## SnZrSe3 (R3, No. 146)
ML-HSE06+D3 results
formation energy: -1.05 eV/atom

## NaAu2ZnGa2 (P-3m1, No. 164)
ML-r²SCAN results
bulk modulus: 63 GPa

## crystalline IrTiC2/a-HfO2 gate stack
ML-r²SCAN results
remark: a learned potential made the glass; this method failed a lab check
effective work function: 4.60 eV

## monoclinic Cu2SnS3(010)/tetragonal NbBO4(110), lattice match 2
ML-r²SCAN+rVV10 with HSE06 band edges results
valence offset (film less substrate): 3.26 eV

## Y2Hf3Sc2 (R3m)
ML-r²SCAN results
plasma frequency: 2.16 eV

## amorphous Hf77Ge23 oxynitride with 34% N
ML-r²SCAN+rVV10 results
remark: a learned potential made the glass
density: 8.78 g/cm³

## Ni(111) deposited on rhombohedral perovskite-structured LaAlO3(10−10)
ML-r²SCAN+rVV10 with HSE06 band edges results
electron barrier: 2.02 eV

## tetragonal LaCuOSe(102) covered by hexagonal YSi2(10-10)
ML-r²SCAN+rVV10 results
remark: this method failed a lab check
work of separation: 1.01 J/m²

## (112)-oriented Fe3Ni4 surface (I4/mmm, No. 139)
ML-r²SCAN results
surface energy: 2.47 J/m2

## YSnF7 (P21, No. 4), native fluorine interstitial (F_i)
ML-HSE results
remark: further charges may be stable
transition level above valence band (+1/0): 1.29 eV

## TaV2Ni3 (P4/mmm, No. 123)
ML-r²SCAN results
plasma frequency: 4.51 eV

## monolayer TiS3 on As(0001)
ML-r²SCAN+rVV10 results
unrelaxed work of separation: 0.32 J/m²

## interface of Si0.125Ge0.875 with Si0.59375Ge0.40625, strained to Si0.75Ge0.25 (001)
ML-HSE06 + SOC results
remark: this method failed a lab check
hole barrier from the first layer into the second: 0.50 eV

## V(WO4)(OH) (P-1)
ML-r²SCAN+U results
shear modulus: 62 GPa

## Zr(0001) deposited on fluorite-structured PbF2(110)
ML-r²SCAN+rVV10 with HSE06 band edges results
electron barrier: 2.03 eV

## SrCaMgSbP (Cmc21, No. 36)
ML-HSE results
electronic permittivity: 7.82